Please note that all values here are machine-learned estimates of the indicated method's results, not actual calculations or measurements. Some random noise has been added.

In surrogate r2SCAN+rVV10, the relaxed adhesion energy (work per area to split the interface, minimized over which surface keeps the impurity) associated with Ru(0001) on MnP-type IrSi(011) with an amount of O equivalent to 0.58 ML between them (remark: this method has passed no lab check, and failed one on pairs that react) is 1.4 J/m².
The predicted defect-pair binding energy for the W-on-Si substitution in the first coordination shell of Cr at a site normally held by Si in Si (remark: all defects neutral), using surrogate HSE06, is about 1.47 eV.
Our surrogate r2SCAN+rVV10 estimate of the relaxed separation energy per unit area for the interface between Os(0001) and Nb2O5(110) (B-type pentoxide structure) containing an amount of P equivalent to 3/4 ML (remark: this method failed a lab check: a work of adhesion's change between two substrates) is 0.71 J/m².
The segregation energy (final minus initial energy as the dopant leaves the semiconductor interior for the best interface site) obtained with surrogate r2SCAN for the Ti/Si(001) interface with Ni at an interstitial site (remark: an idealized interface) is about -1.54 eV.
The pairwise binding energy that surrogate HSE06 assigns to the nearest-neighbour configuration of one Ca atom in place of a host Si atom and Nb at an interstitial site in silicon (remark: all defects neutral) is 2.3 eV.
The surrogate r2SCAN+rVV10 result for the relaxed separation work of the interface between Pb(001) and Ti2N(111) (anti-rutile structure) containing 4.2e14 atoms/cm² of Cl (remark: this method has passed no lab check, and failed one on pairs that react) is about 0.3 J/m².
If surrogate r2SCAN is used for Rh(111) on Pt-ended PtCoO2(0001) (delafossite structure) with 6.3 atoms of N per square nanometre between them (remark: not checked against measurements), the resulting work of separation (relaxed separated slabs minus the joined interface, per unit area, with the impurity on its preferred side) is about 3.66 J/m².
Surrogate r2SCAN relaxed interfacial work of separation for Co(0001) on rutile-type TiO2(100) with 2.5e14 F atoms per square centimetre trapped beneath the film (remark: not checked against measurements): 1.37 J/m².
The binding energy (energy released when two neutral defects form a neutral pair) that surrogate HSE06 assigns to the 1NN complex of one Se atom in place of a host C atom with the Li_i defect in diamond is about 0.4 eV.
Going by surrogate HSE06, the interstitial detachment energy (cost of moving the added interstitial far from the cluster, all species neutral) for an extra Zn atom between lattice sites attached to the InV complex in silicon should be 3.68 eV.
At the surrogate HSE06 level, the binding energy (cost of moving the two defects far apart, all species neutral) for a single Br atom replacing Si as a nearest neighbour of substitutional C on the Si site in SiGe is 0.64 eV.
As for the Os(0001)/PdCoO2(01-12) (delafossite structure) junction incorporating 2.9 atoms of Mg per square nanometre (remark: not checked against measurements), the relaxed adhesion energy (work per area to split the interface, minimized over which surface keeps the impurity) with surrogate r2SCAN comes out at about 0.9 J/m².
For Bi on Si(001) with interstitial Zr at the interface (remark: an idealized interface), the interfacial dopant segregation energy at the surrogate r2SCAN level of theory is -0.9 eV.
The table lists the surrogate r2SCAN minimum segregation energy (interface minus semiconductor interior, at the most favourable site) for an interface between amorphous Zn0.7Zr0.3O1.3 and Si(001) containing a single Ru interstitial (remark: an idealized interface; a learned potential made the glass) as -1.1 eV.
